Surrogate-model predictions

ML-HSE06 hybrid DFT gives CrAsS (space group P213) an electronic part of the relative permittivity (εel) of 12.1.